* BaHo₃In₂ [P-3m1]: ML-DFT-r2SCAN daylight through a 10 nm film 28.2 %
* C₆H₃TlN₂O₆ [P-1]: ML-r2SCAN+rVV10 estimated least direct gap 1.91 eV